Estimated by a model fitted to DFT

alpha-quartz SiO2, complex of a carbon atom occupying a silicon site and yttrium replacing a silicon atom by ML-predicted HSE06 (remark: shallow levels aren't counted) → (+2/+1) level measured from the valence band maximum 0.07 eV